This document contains no calculations or measurements, only machine-learned estimates of what each named method would give. Some random noise has been added.

For a system consisting of a layer of Cd(0001) on a substrate of ZrO2(101) (tetragonal zirconia structure) with 0.92 ML of Cl sandwiched between them (remark: this method failed a lab check: a work of adhesion's change between two substrates), the estimated r2SCAN+rVV10 relaxed work of separation (cost per unit area of detaching the film, with the impurity on the more favourable face) is 0.50 J/m².
The relaxed work of separation (impurity left on the energetically preferred surface) for the RuAl(110)/WB(112) (α-MoB structure) stack with C at a dose of 1.2e15 cm^-2 between the layers (remark: not checked against measurements), according to estimated r2SCAN, is 2.6 J/m2.
The short answer is that the estimated r2SCAN relaxed separation energy per unit area for an interface holding an amount of C equivalent to 0.80 ML between Ta(110) and corundum-type Al2O3(11-20) (remark: not checked against measurements) is 1.31 J/m2.
Based on estimated r2SCAN+rVV10, the work of separation (relaxed separated slabs minus the joined interface, per unit area, with the impurity on its preferred side) for the Pd(111)/baddeleyite-type ZrO2(111) junction incorporating O at 1/2 monolayer coverage (remark: this method failed a lab check: a work of adhesion's change between two substrates) is estimated at 0.98 J/m².
Method: estimated r2SCAN; property: relaxed work of adhesion; structure: ZrO2(101) (tetragonal zirconia structure) coated with Ta(110), with B at 5.9 atoms per nm² at the boundary (remark: not checked against measurements); value: about 1.9 J/m².
The entry for Ga-ended 211 MAX-type Ti2GaC(0001) covered first with a sheet density of 7.0e14 O atoms per cm² and then with Pt(111) (remark: not checked against measurements) records the estimated r2SCAN interfacial work of separation (both surfaces relaxed, impurity retained by the one that binds it more strongly) as 3.1 J/m².
The estimated r2SCAN value of the interfacial work of separation (both surfaces relaxed, impurity retained by the one that binds it more strongly) for Au(111) bonded to rutile-type RuO2(110) with O at a coverage of 1/3 ML in between (remark: not checked against measurements) is about 0.59 J/m².
Our estimated r2SCAN estimate of the interfacial work of separation for Pt(111) in contact with pseudobrookite-type Ta3N5(110) across an interface containing O at a dose of 1.2e15 cm^-2 (remark: not checked against measurements) is 0.95 J/m².
Within estimated r2SCAN, the relaxed separation work (lower of the values for leaving the impurity on the film or on the substrate) for the Pd(111)/BaO(001) (rock salt structure) stack with N impurities at 7.5e14 cm⁻² between the layers (remark: not checked against measurements) comes to about 0.60 J/m².
For the work of adhesion (energy per area to part the interface into relaxed surfaces, leaving the impurity where the energy is lower) for the Cr(110)/VSi-ended V3Si(001) (A15 structure) interface after the addition of an amount of C equivalent to 1.08 ML (remark: not checked against measurements), the estimated r2SCAN value is about 4.3 J/m2.
